Values estimated by a neural network (not first-principles results)

ML-r²SCAN run on BaRu2Al2 (P4/nmm, tetragonal) finished: interband ε2 at 1.5 eV = 22.1
ML-r²SCAN run on Sr2GeP (Cmcm) finished: interband ε2 at 1.5 eV = 5.24
ML-r²SCAN run on TmZr3 (P6_3/mmc, hexagonal) finished: interband ε2 at 1.5 eV = 30.2
ML-r²SCAN run on Ca2PdSn4 (Amm2) finished: interband ε2 at 1.5 eV = 21.5
ML-r²SCAN run on Co2Ag (I4/mmm) finished: interband ε2 at 1.5 eV = 23.3
ML-r²SCAN run on Ba2SrIn2 (P-3m1, trigonal) finished: interband ε2 at 1.5 eV = 20.1
ML-r²SCAN run on Nb2In (P6_3/mmc, hexagonal) finished: interband ε2 at 1.5 eV = 30.0
ML-r²SCAN run on BaAg3Zn (P6_3/mmc, hexagonal) finished: interband ε2 at 1.5 eV = 21.2
ML-r²SCAN run on Y3RhPt2Zn3 (P-62m, hexagonal) finished: interband ε2 at 1.5 eV = 21.0
ML-r²SCAN run on ScIrZrSn (F-43m) finished: interband ε2 at 1.5 eV = 17.0
ML-r2SCAN+rVV10 run on La4Cu4Si3Te11 (I-4m2, tetragonal) finished: interband ε2 at 1.5 eV = 6.8
ML-r²SCAN run on Zr3RuS6 (R-3, rhombohedral) finished: interband ε2 at 1.5 eV = 9.0